At the ML-r2SCAN level, HfTi2NiPd3As4(31-1) in Pm, #6 shows a surface energy of 1.2 J/m2.

At the ML model of a dielectric-dependent hybrid + spin-orbit coupling level, BiGaO3/PbHf0.75Ti0.25O3 on PrScO3(001) (remark: this method failed a lab check) shows an electron barrier from the first layer into the second of 0.3 eV.